Surrogate-model predictions

Crystal, Functional, Remark, Work of separation [J/m²]
Ta₂B(001) (I4/mcm) on an AgCuS(010) (Cmcm) substrate, estimated r2SCAN+rVV10, this method failed a lab check: work of separation, 3.22